Estimated by a model fitted to DFT

| Formula | Functional | Ideal work of separation (W_sep) [J/m^2] |
|---|---|---|
| MoGe2(101)/TaSe3(001) interface | ML-estimated r2SCAN+rVV10 | 1.42 |
| trigonal Pr2O3(0001)/GaP(111)B interface | ML-estimated r2SCAN+rVV10 | 1.17 |
| AlF3(10-11)/Si2N2O(100) interface | ML-estimated r2SCAN+rVV10 | 2.55 |
| Pt2Si(101)/Ca(110) interface | ML-estimated r2SCAN+rVV10 | 2.94 |